Estimates from a network trained on simulations for real and hypothetical materials (not calculations)

Cd2 Mn1 Te3 [Cc], neutral Te vacancy defect, Te-rich / ML-r²SCAN+rVV10 / defect formation enthalpy ΔH_f: 2.94 eV
Am1 Mo1 N3 [C2/c], neutral N vacancy defect, N-rich / ML-r2SCAN meta-GGA / defect formation enthalpy ΔH_f: 1.49 eV
P12 S1 Se24 Ta9 V27 [R-3m], neutral vanadium vacancy defect, V-rich / ML-r²SCAN+rVV10 / defect formation enthalpy ΔH_f: 1.28 eV
Cr2MnRuN [Amm2], neutral N vacancy, N-rich / ML-r2SCAN meta-GGA / defect formation enthalpy ΔH_f: 2.10 eV
Al2 Ba3 O16 P4 [P2_1/c], neutral O vacancy defect, O-rich / ML-HSE06 hybrid DFT / defect formation enthalpy ΔH_f: 4.58 eV
BaDy2CoO5 [Immm], neutral O vacancy, O-rich / ML-r2SCAN meta-GGA / defect formation enthalpy ΔH_f: 5.35 eV
Nb2 O11 Te2 [Pnma], neutral O vacancy defect, O-rich / ML-r2SCAN meta-GGA / defect formation enthalpy ΔH_f: 1.89 eV
Nb1 V6 W2 [P-1], neutral Nb vacancy defect, Nb-rich / ML-r2SCAN meta-GGA / defect formation enthalpy ΔH_f: 3.24 eV
O8 Ru1 Ti3 [Cmmm], neutral O vacancy defect, O-rich / ML-r²SCAN+U / defect formation enthalpy ΔH_f: 3.64 eV
Cu1 Ga5 Te4 [I-4], neutral Cu vacancy defect, Cu-rich / ML-r²SCAN+rVV10 / defect formation enthalpy ΔH_f: 0.23 eV
KIn4CN3 [Pmm2], neutral N vacancy, N-rich / ML-r2SCAN meta-GGA / defect formation enthalpy ΔH_f: 0.54 eV
Ga1 Nb6 Sb1 [Pm-3], neutral Ga vacancy defect, Ga-rich / ML-r²SCAN+rVV10 / defect formation enthalpy ΔH_f: 3.82 eV
Ba5 In2 Se8 [Fmm2], neutral Ba vacancy defect, Ba-rich / ML-r²SCAN+rVV10 / defect formation enthalpy ΔH_f: 7.03 eV
Hf1 N4 Y5 [C2/m], neutral Hf vacancy defect, Hf-rich / ML-r2SCAN meta-GGA / defect formation enthalpy ΔH_f: 4.10 eV
Ag3 Au1 Ba3 [C2/m], neutral Au vacancy defect, Au-rich / ML-r2SCAN meta-GGA / defect formation enthalpy ΔH_f: 1.40 eV
As1 Ru1 Se1 [Pnma], neutral Se vacancy defect, Se-rich / ML-r2SCAN meta-GGA / defect formation enthalpy ΔH_f: 3.49 eV
Ag2 Cu1 O8 Sr1 V2 [P-1], neutral Ag vacancy defect, Ag-rich / ML-r2SCAN meta-GGA / defect formation enthalpy ΔH_f: 0.89 eV
Br4 K1 Nb1 O1 [C2], neutral Nb vacancy defect, Nb-rich / ML-r²SCAN+rVV10 / defect formation enthalpy ΔH_f: 10.34 eV
Cs1 Sb1 Sn1 Te3 [C2/m], neutral Te vacancy defect, Te-rich / ML-r²SCAN+rVV10 / defect formation enthalpy ΔH_f: 1.41 eV
Ni1 O6 V2 [C2/c], neutral vanadium vacancy defect, V-rich / ML-r²SCAN+U / defect formation enthalpy ΔH_f: 10.79 eV
Cd4SnTeS4 [R3m], neutral S vacancy, S-rich / ML-r2SCAN meta-GGA / defect formation enthalpy ΔH_f: 2.62 eV
Mn1 O6 Te1 Zn1 [P4_2nm], neutral O vacancy defect, O-rich / ML-r2SCAN meta-GGA / defect formation enthalpy ΔH_f: 2.52 eV
Cd1 Cs1 Lu1 Se3 [Cmcm], neutral Se vacancy defect, Se-rich / ML-r²SCAN+rVV10 / defect formation enthalpy ΔH_f: 2.68 eV
SnSeS [R3m], neutral S vacancy, S-rich / ML-r²SCAN+rVV10 / defect formation enthalpy ΔH_f: 1.96 eV
Ba3 Be2 O8 Sr3 [P-1], neutral O vacancy defect, O-rich / ML-r2SCAN meta-GGA / defect formation enthalpy ΔH_f: 6.41 eV
Sc2Si2O7 [C2/m], neutral O vacancy, O-rich / ML-r2SCAN meta-GGA / defect formation enthalpy ΔH_f: 5.79 eV
Ag3 Pr2 Rb1 Te5 [Cmcm], neutral Te vacancy defect, Te-rich / ML-r²SCAN+rVV10 / defect formation enthalpy ΔH_f: 2.36 eV
F5 Ir1 Li1 [C2/c], neutral F vacancy defect, F-rich / ML-r2SCAN meta-GGA / defect formation enthalpy ΔH_f: 3.48 eV
N4 Sm1 U3 [Pm-3m], neutral N vacancy defect, N-rich / ML-r2SCAN meta-GGA / defect formation enthalpy ΔH_f: 4.19 eV
Au3 In4 Rb1 [P4/mmm], neutral Rb vacancy defect, Rb-rich / ML-r2SCAN meta-GGA / defect formation enthalpy ΔH_f: 1.95 eV
Pt7 Ti1 [Cmmm], neutral Pt vacancy defect, Pt-rich / ML-r2SCAN meta-GGA / defect formation enthalpy ΔH_f: 0.88 eV
Al1 C1 Lu1 [Cmcm], neutral Al vacancy defect, Al-rich / ML-r²SCAN+rVV10 / defect formation enthalpy ΔH_f: 3.13 eV